Calculated results with some random noise added

| formula | symmetry | system | functional | result |
|---|---|---|---|---|
| alpha-alumina | R-3c, #167 | pair made of C incorporated on the O sublattice and Cl incorporated on the O sublattice | approximate HSE06 hybrid DFT | transition level above valence band (+1/0) 3.53 eV |
| 4H-SiC | P63mc | Cl on C's site next to Mg on Si's site | approximate HSE06 hybrid DFT | transition level above valence band (0/-1) 3.74 eV |